Surrogate-model predictions

Q: What does surrogate r²SCAN+rVV10 give for P63/mcm Hf5Si3(0001) on P63mc ZnS(0001)A [4H polytype] (remark: this method failed a lab check: work of separation)?
A: The separation work is 2.6 J/m2.

Task: estimate the surrogate r²SCAN+rVV10 result for tetragonal SnO2 (110) grown on monoclinic LaNbO4 (110).
Answer: separation work 0.8 J/m2

Task: estimate the surrogate r²SCAN+rVV10 result for Pnma Nb2C(011) on P21/c Ca3WO6(001) (remark: this method failed a lab check: work of separation).
Answer: separation work 1.9 J/m2

Q: What does surrogate r²SCAN+rVV10 give for FeSi-type PdGa (100) grown on anti-K2NiF4-type Ca4Bi2O (001) (remark: this method failed a lab check: work of separation)?
A: The separation work is 1.5 J/m2.

Task: estimate the surrogate r²SCAN+rVV10 result for orthorhombic Ti3B4 (001) grown on orthorhombic LaFeO3 (100) (remark: this method failed a lab check: work of separation).
Answer: separation work 2.8 J/m2

Q: What does surrogate r²SCAN+rVV10 give for I41/a CaWO4(101) on P42/mnm SnO2(110)?
A: The separation work is 0.6 J/m2.

Q: What does surrogate r²SCAN+rVV10 give for cubic LuMg (111) grown on Cu3Au-type VIr3 (111)?
A: The separation work is 3.8 J/m2.

Q: What does surrogate r²SCAN+rVV10 give for hexagonal LaCu2 (10-10) grown on orthorhombic Ba2ZnBi2 (110) (remark: this method failed a lab check: work of separation)?
A: The separation work is 1 J/m2.